Estimates from a network trained on simulations for possibly hypothetical materials.

With ML-r²SCAN, we obtain for intermetallic Na₃PtGa₂ in #227 an interband part of Im ε(ω) at a photon energy of 1.5 eV of 21.

Calculations on intermetallic Mg₅AgAu₆ in #71 with ML-r²SCAN yield an interband part of Im ε(ω) at a photon energy of 1.5 eV of 23.

With ML-r²SCAN, we obtain for LaGaSiN in #129 an interband part of Im ε(ω) at a photon energy of 1.5 eV of 10.

Calculations on intermetallic ZrIrPdRh in #123 with ML-r²SCAN yield an interband part of Im ε(ω) at a photon energy of 1.5 eV of 23.

Calculations on ErB₂C in #55 with ML-r²SCAN yield an interband part of Im ε(ω) at a photon energy of 1.5 eV of 11.

With ML-r²SCAN, we obtain for LaAu2Ge5 in C2/m an interband part of Im ε(ω) at a photon energy of 1.5 eV of 34.

With ML-r²SCAN, we obtain for Ni2PtB2 in C2/m an interband part of Im ε(ω) at a photon energy of 1.5 eV of 22.

With ML-r2SCAN+rVV10, we obtain for lanthanum yttrium scandium telluride (LaY₂ScTe₄) in #10 an interband part of Im ε(ω) at a photon energy of 1.5 eV of 3.2.

With ML-r²SCAN, we obtain for Y₆GaTe₂S₃ in #12 an interband part of Im ε(ω) at a photon energy of 1.5 eV of 11.

Calculations on intermetallic Zr₂Pb₂Al in #83 with ML-r²SCAN yield an interband part of Im ε(ω) at a photon energy of 1.5 eV of 25.

Calculations on lanthanum gold silicide (LaAuSi) in #198 with ML-r²SCAN yield an interband part of Im ε(ω) at a photon energy of 1.5 eV of 22.

Calculations on intermetallic Ni₂ZnRe in #225 with ML-r²SCAN yield an interband part of Im ε(ω) at a photon energy of 1.5 eV of 28.

With ML-r²SCAN, we obtain for intermetallic Y₃CoAg₂ in #65 an interband part of Im ε(ω) at a photon energy of 1.5 eV of 13.

Calculations on Ti5Sb in P-62m with ML-r²SCAN yield an interband part of Im ε(ω) at a photon energy of 1.5 eV of 32.

Calculations on intermetallic YPd₂Sn in #194 with ML-r²SCAN yield an interband part of Im ε(ω) at a photon energy of 1.5 eV of 10.

Calculations on intermetallic LaScMgPt in #99 with ML-r²SCAN yield an interband part of Im ε(ω) at a photon energy of 1.5 eV of 25.